Machine-learning estimates, not calculations

{"formula": "Pbcm TlF(100) covered by P6/mmm YSi2(10-11)", "xc": "ML-r²SCAN+rVV10", "remark": "this method failed a lab check: work of separation", "work of separation [J/m^2]": 0.38}
{"formula": "Fm-3m Tl2PtCl6(110) covered by P2_13 RhSi(100)", "xc": "ML-r²SCAN+rVV10", "remark": "this method failed a lab check: work of separation", "work of separation [J/m^2]": 0.59}
{"formula": "R-3c IrF3(10-11) covered by Pm-3m Ni3Si(100)", "xc": "ML-r²SCAN+rVV10", "remark": "this method failed a lab check: work of separation", "work of separation [J/m^2]": 2.68}
{"formula": "P6_222 TaGe2(10-11) covered by Pm-3n Mo3Ge(100)", "xc": "ML-r²SCAN+rVV10", "work of separation [J/m^2]": 3.77}
{"formula": "Im-3m Ir3Ge7(110) covered by P6_3/mmc Hf2S(0001)", "xc": "ML-r²SCAN+rVV10", "work of separation [J/m^2]": 3.7}
{"formula": "Fm-3m PbS(110) covered by P4/mmm SrNb4O6(001)", "xc": "ML-r²SCAN+rVV10", "remark": "this method failed a lab check: work of separation", "work of separation [J/m^2]": 0.93}
{"formula": "Pnma CoB(001) covered by I4/mcm Ni2B(101)", "xc": "ML-r²SCAN+rVV10", "work of separation [J/m^2]": 4.56}
{"formula": "Fm-3m Cu(111) covered by Pm-3m Sc3InN(110)", "xc": "ML-r²SCAN+rVV10", "work of separation [J/m^2]": 2.33}
{"formula": "I4/mmm In(001) covered by Pm-3n V3Sb(100)", "xc": "ML-r²SCAN+rVV10", "work of separation [J/m^2]": 2.16}
{"formula": "I4/mmm Gd2BiO2(101) covered by Pm-3m YAg(110)", "xc": "ML-r²SCAN+rVV10", "work of separation [J/m^2]": 1.95}
{"formula": "Fm-3m ScS(100) covered by P6_3/mmc ZrNi3(0001)", "xc": "ML-r²SCAN+rVV10", "work of separation [J/m^2]": 1.84}
{"formula": "Fm-3m K2O(110) on P21/c As2Se3(010)", "xc": "ML-r²SCAN+rVV10", "work of separation [J/m^2]": 0.55}